1L-MoSi2N4/MoSi2(110) by ML-r2SCAN+rVV10 -> unrelaxed work of adhesion 0.4 J/m²
Tb2CdS4(111) surface in Fd-3m, from the bulk band edges by ML-HSE06 (remark: 4f levels left out) -> IP 5.2 eV
B10H8N2O7P2Tl3 in P-1 by ML-HSE06 -> predicted band gap 4.0 eV
a-As24Ge31Se45 by ML-r2SCAN+D3 (remark: a learned potential made the glass) -> energy of formation -0.1 eV/atom
Mg3CdTe4 in P-4m2, Na incorporated on the Cd sublattice (NaCd) by ML-r2SCAN+rVV10 with HSE06 band edges (remark: further charges may be stable) -> (0/-) level relative to the valence band maximum 0.5 eV
InGaAs2(001) covered by YSe by ML-r2SCAN with HSE06 band edges (remark: this method failed a lab check) -> electron Schottky barrier -0.1 eV
Sn4GeSe4O2 in Cc by ML-r2SCAN+rVV10 -> hole mass 0.9 m_e
RbAs4O6(N3) in P6/mmm, (0001) surface, from the bulk band edges by ML-HSE06 -> IP 5.2 eV